Neural-network predictions for materials that may not exist

ML-DFT-r2SCAN run on Sn (space group I41/amd), dilute Ni solute finished: heat of solution from its element = 0.56 eV
ML-r2SCAN+rVV10 run on (210)-oriented orthorhombic SrLaInO₄ surface (space group #26) finished: ionization potential = 4.94 eV